Q: What does ML-r²SCAN give for amorphous Ge41Ta31W17Te11 (remark: a learned potential made the glass)?
A: The low-frequency dielectric constant is 19.6.